Surrogate-model predictions for known or invented materials (not simulated directly):

* tetragonal NaAuSe (space group P4/nmm, No. 129): ML-DFT-r2SCAN volume 24.2 Å^3/atom
* V2RuRh (space group Fm-3m): ML-DFT-r2SCAN volume 13.5 Å^3/atom
* Sc2CS (space group I41/amd): ML-DFT-r2SCAN volume 15.3 Å^3/atom
* rhombohedral Cs2NaPt3RhTe6 (space group R-3m, No. 166): ML-r²SCAN+rVV10 volume 30.1 Å^3/atom